formula & symmetry & system & method & remark & result \\
\hline
Cu$_{2}$HgSiTe$_{4}$(001) with a SrCl$_{2}$(110) overlayer & - & - & ML-r2SCAN+rVV10 & this method failed a lab check & work of separation 0.3 J/m² \\
Cu$_{3}$Au(111)/rutile-type MgF$_{2}$(100) interface & - & - & ML-r2SCAN+rVV10 with HSE06 band edges & - & electron barrier 2.9 eV \\
TaPtTe5 & Pmma & - & ML-r2SCAN & - & plasma frequency 2.7 eV \\
Fe$_{3}$O$_{8}$Ti$_{2}$ & P2$_{1}$/c, #14 & (10-1) surface, from the bulk band edges & ML-HSE06 & - & ionization potential 6.1 eV \\
Cu$_{8}$MnZn$_{2}$ & P-1, #2 & - & ML-r2SCAN & - & predicted band gap 0.0 eV \\
TiN(001)/pseudobrookite-type Ta$_{3}$N$_{5}$(011) interface & - & - & ML-r2SCAN+rVV10 & this method failed a lab check & work of separation 1.3 J/m² \\
NdO$_{6}$Rb$_{3}$Sb$_{2}$ & P-3m1, #164 & Sn replacing Sb & ML-HSE06 & further charges may be stable; 4f levels left out & transition level above valence band (0/-1) 1.6 eV \\
Cr$_{2}$O$_{3}$(01-12) on a KI(110) substrate & - & - & ML-r2SCAN+rVV10 with HSE06 band edges & - & valence offset (film less substrate) -0.2 eV \\